Formula & Symmetry & System & Functional & Remark & Result \\
\hline
BeSr$_2$O$_3$ & C2/c & (111) slab, from the bulk band edges & ML-hybrid DFT (HSE06) & - & E$_{vac}$ − E$_{VBM}$ 4.7 eV \\
In$_5$Si$_2$ & C2/m & (11$\bar{2}$) slab & ML-DFT (r2SCAN) & - & E$_{vac}$ − E$_F$ 4.1 eV \\
amorphous Zr0.9Al0.1O1.95 on AlGaAs2 & - & - & ML-r²SCAN with hybrid band edges & a learned potential made the glass; this method failed a lab check & ΔE$_c$ (Zr$_{0.9}$Al$_{0.1}$O$_{1.95}$ relative to AlGaAs$_2$) 0.9 eV \\
interface of NaSbO$_3$ with YAlO$_3$, coherently strained to (001)-oriented LaAlO$_3$ & - & - & an ML model of a dielectric-dependent hybrid+SOC & this method failed a lab check & conduction band lineup (YAlO$_3$ measured from NaSbO$_3$) 3.8 eV \\
AgZr on amorphous HfO2 & - & - & ML-DFT (r2SCAN) & a learned potential made the glass & work of adhesion W$_{ad}$ for rigid separation 2.1 J m-2 \\
Bi$_2$O$_2$S & C2/c & (110) slab, from the bulk band edges & ML-hybrid DFT (HSE06) & - & E$_{vac}$ − E$_{VBM}$ 5.2 eV \\
Bi$_2$Te$_2$Se (0001) on top of trigonal Si$_3$N$_4$ (10$\bar{1}$0) & - & - & ML-r²SCAN+rVV10 with HSE06 band edges & - & valence band lineup (Bi$_2$Te$_2$Se measured from Si$_3$N$_4$) 0.9 eV \\
interface of Ga$_{0.5}$Al$_{0.5}$As with Ga$_{0.5}$In$_{0.5}$P, coherently strained to (001)-oriented Al$_{0.5}$Ga$_{0.5}$As & - & - & ML-HSE06+SOC & this method failed a lab check & valence band lineup (Al$_{0.5}$Ga$_{0.5}$As measured from In$_{0.5}$Ga$_{0.5}$P) 0.2 eV \\
SrZnSi & F-43m & temperature: 300 & ML-r²SCAN+rVV10 & - & direction-averaged phonon thermal conductivity of the isotopically pure crystal at room temperature from the Boltzmann transport equation with r2SCAN 2.7 W/(m·K) \\
MgHgSe$_2$ & P$\bar{4}$m2 & (001) slab & ML-DFT (r2SCAN) & - & E$_{ads}$(H) from r2SCAN 1.4 eV \\
TiGeRuO$_6$ & Cmm2 & - & ML-DFT (r2SCAN) & - & incompressibility 251 GPa \\
fcc Sn & - & isolated Mn solute atom & ML-DFT (r2SCAN) & - & solution enthalpy referenced to the pure solute element 0.5 eV \\
amorphous Hf$_{0.86}$Si$_{0.1}$Zr$_{0.04}$O$_{0.8}$N$_{0.8}$ & - & - & ML-r²SCAN+rVV10 & a learned potential made the glass & density 9.3 g/cm^3 \\
Tl$_3$O$_2$Cl$_4$ & P2$_1$ & - & ML-r²SCAN+U & - & hole effective mass 6 m_e \\
TiYSrGe$_3$ & P312 & - & ML-DFT (r2SCAN) & - & modulus of elasticity in shear 44 GPa \\
CaLaSi2 & Pmc21 & - & ML-DFT (r2SCAN) & - & incompressibility 63 GPa \\
amorphous (BaO)$_{0.622}$(In$_2$O$_3$)$_{0.111}$(WO$_3$)$_{0.167}$(SiO$_2$)$_{0.1}$ & - & - & ML-DFT (r2SCAN) & a learned potential made the glass & static relative permittivity ε$_r$ 14 \\
benitoite-type TiBaGe$_3$O$_9$ & - & Va$_\text{Ti}$ defect & ML-r²SCAN with HSE06 band edges & further charges may be stable & ε(+1/0) − E$_v$ 1.5 eV \\
bilayer TaIrS4 & - & - & ML-r²SCAN+rVV10 & this method failed a lab check & work of separation W$_{sep}$ 0.34 J m-2 \\
SnGa$_2$In & P4/mmm & - & ML-DFT (r2SCAN) & - & incompressibility 49 GPa \\
Fe (110)/Ba$_3$P$_4$ (110) & - & - & ML-r²SCAN+rVV10 with HSE06 band edges & this method failed a lab check & n-type Schottky barrier 0.4 eV \\
Co$_7$Fe$_3$Zn$_2$La$_8$ & P$\bar{3}$ & - & ML-DFT (r2SCAN) & - & intrinsic resistivity at 300 K 192 micro-ohm cm \\
rock salt-type KBr (110)/CuZn (110) interface & - & - & ML-r²SCAN+rVV10 with HSE06 band edges & - & n-type Schottky barrier 2.6 eV \\
Al(001) on Nb-ended Nb2AlC(0001) (211 MAX structure) & - & - & ML-r²SCAN+rVV10 & this method failed a lab check & W$_{sep}$ 4.2 J m-2 \\
V$_2$KSbO$_8$ & Pnma & - & ML-r²SCAN+U and HSE06 & - & electronic contribution to the dielectric constant 3.2 \\
Ba5La2GeO & P4/ncc & - & ML-r²SCAN+rVV10 & - & modulus of elasticity in shear 11 GPa \\
In$_2$Ba$_3$O$_5$F$_2$ & I4/mmm & - & ML-DFT (r2SCAN) & - & electronic contribution to the dielectric constant 3.6 \\
Pd$_7$Ti & Fm$\bar{3}$m & (110) slab & ML-DFT (r2SCAN) & - & E$_{vac}$ − E$_F$ 4.6 eV \\
film of a-Be$_{0.9}$In$_{0.1}$O$_{1.05}$ on GaN & - & - & ML-r²SCAN with hybrid band edges & a learned potential made the glass; this method failed a lab check & ΔE$_c$ (Be$_{0.9}$In$_{0.1}$O$_{1.05}$ relative to GaN) 1.5 eV \\
K2Co2O5 & Cmcm & interstitial O & ML-r²SCAN with HSE06 band edges & further charges may be stable & acceptor ionization energy (0/−1) 2.1 eV \\
amorphous Ta$_{21}$As$_{20}$S$_{59}$ (at.%) & - & - & ML-r²SCAN with HSE06's shift & a learned potential made the glass; this method failed a lab check & estimated Tauc band gap 1.9 eV \\
crystalline Ta$_3$ZrN$_4$/a-SiO$_2$ interface & - & - & ML-DFT (r2SCAN) & a learned potential made the glass; this method failed a lab check & effective work function 4.6 eV \\